Every entry in this file is a machine-learned estimate of what the listed functional would return, not a calculated or measured result. Some random noise has been added.

ML-r2SCAN predicts the segregation energy for C occupying one Si site sitting between the Ta5B6 film and the Si(110) surface (remark: an idealized interface) to be -0.9 eV.
Based on ML-r2SCAN, the interface segregation energy (referenced to the dopant inside the semiconductor, negative if the best interface site attracts it) for an interstitial Na atom placed at the amorphous Ga2O3-on-Si3Ge(001) interface (remark: an idealized interface; a learned potential made the glass) is estimated at -3.86 eV.
For a system consisting of an extra Zr atom between lattice sites at the boundary between Si(001) and a film of Mo3Ge (A15) (remark: an idealized interface), the ML-r2SCAN dopant segregation energy is about -3.4 eV.
For substitutional Te at the PdIn/SiGe(001) interface (remark: an idealized interface), we find the ML-r2SCAN interface segregation energy to be -1.7 eV.
Result for the Fe interstitial at the interface of Si(001) with an overlayer of RhGa (remark: an idealized interface), ML-r2SCAN level, segregation energy (best interface site versus semiconductor bulk, negative values favour pile-up): -2.43 eV.
Note that the ML-r2SCAN minimum segregation energy (interface minus semiconductor interior, at the most favourable site) for As at a site normally held by Ge located at the Ge(110)/Cu (fcc) boundary (remark: an idealized interface) is -0.9 eV.
Note on an interface between PtSn4 (relaxed from COD 1522862) and SiGe(110) containing P occupying one Si site (remark: an idealized interface): solute segregation energy (energy with the dopant at its preferred interface site less that with it in the semiconductor) with ML-r2SCAN is -0.74 eV.
Going by ML-r2SCAN, the segregation energy for interstitial Pt at the buried interface of Y2Au-covered Si(110) (remark: an idealized interface) should be about -2.57 eV.
